Machine-learning estimates, not calculations

estimated HSE06 predicts that Bi on Ge's site next to interstitial Cu in diamond-cubic Ge (Fd-3m) has a binding energy (positive if they attract) (between neutral defects) of -0.04 eV. ML-predicted HSE06 predicts that a Br_Si-Ge_Si pair in silicon has a binding energy (positive if they attract) (Fermi level at the valence band's top) of 0.09 eV.